{"compound": "Co3CuY4", "space_group": "Pmm2", "system": "neutral V_Co, Co-rich conditions", "method": "ML-DFT-r2SCAN", "energy of formation [eV]": 0.60}
{"compound": "Se6TaTi2", "space_group": "C2/m", "system": "V_Se migration, path: the easiest", "method": "ML-r²SCAN+rVV10 on a learned potential's paths", "E_mig [eV]": 1.18}